Surrogate-model predictions

With estimated r²SCAN+rVV10, we obtain for the ScPtSb(110)/SnSe(100) (Pnma) interface a work of separation of 0.97 J/m².
With estimated r²SCAN+rVV10, we obtain for the KHgF3(100)/Na2PtO2(010) interface a work of separation of 1.94 J/m².
Calculations on the TiSb2(110)/Pd2Ge(10-10) interface with estimated r²SCAN+rVV10 yield a work of separation of 2.38 J/m².
Calculations on the LaGa2(0001)/cubic ZnS(111)B interface with estimated r²SCAN+rVV10 (remark: this method failed a lab check: work of separation) yield a work of separation of 2.14 J/m².
Calculations on the ZrNi3(10-10)/Ga(001) interface with estimated r²SCAN+rVV10 yield a work of separation of 3.13 J/m².
With estimated r²SCAN+rVV10, we obtain for P-3m1 Mg3Sb2(10-11) on C2/c LaNbO4(22-1) a work of separation of 0.98 J/m².
Calculations on the TmAu(111)/AlTi4N3(0001) interface with estimated r²SCAN+rVV10 yield a work of separation of 3.19 J/m².
With estimated r²SCAN+rVV10, we obtain for the Zn(0001)/TiAl-terminated Ti3AlN(001) (antiperovskite type) interface (remark: this method has passed no lab check, and failed one on pairs that react) a work of separation of 2.1 J/m².